Calculated results with some random noise added

Crystal & Space group & Case & Theory & Transition level ε(+2/0) measured from the VBM [eV] \\
\hline
4H-silicon carbide & P6$_{3}$mc, no. 186 & Si$_{C}$–O$_{C}$ center & approximate HSE06 & 1.34 \\